Estimates, from a fitted model

For each compound: ML-estimated atomic volume [Å^3]; ML-estimated thermal conductivity [W/(m K)]
C4Cl6DyFO6: 19.67, 1.32
K3Rb3In2F12: 18.68, 1.37
Ba4LaFe3O10: 15.99, 2.08
As2 Co1 Rb1: 24.8, 6.1
C1 Cl3 N2 Na1 Sr2: 20.8, 1.29
NiSe₀.₀₁O₀.₉₉: 9.14, 23.5
N4 Sn1 Sr4: 19.75, 2.49
Co5 Si3 Sm1: 13.25, 14.0
Mn₀.₇₉Co₀.₂₁B: 8.45, 21.5
Er1 Zn3 (Pnma, no. 62): 18.27, 24.1
Al2 Cl1 O9 Te3: 14.81, 1.74
Ca2Fe2Ti4O13: 10.95, 2.98
Ag1 Hg1 Te3 Tl1: 30.3, 0.327
Pt1 Si2 (Pnnm, no. 58): 15.50, 28.1
Ga4 Pr9: 28.7, 3.23
Ga₀.₉Al₀.₁N: 11.42, 32.0
O4 Sb1 Tb1 (I4₁/amd, no. 141): 13.65, 6.8
Ru₀.₈₅Fe₀.₁₅S₁.₉₆: 14.68, 12.2
Ca1 F12 Na4 Ni3: 11.98, 2.20
Fe12 P7 Pt2 (P-6, no. 174): 11.82, 2.59
Na3V3Zn4H12O19: 10.67, 1.57
Cr6 Gd1 O12: 10.17, 4.52
Ca1 Cr2 O8 Sn1: 14.39, 3.36
Ir2 La4 Li2 O17 Te2: 12.85, 2.20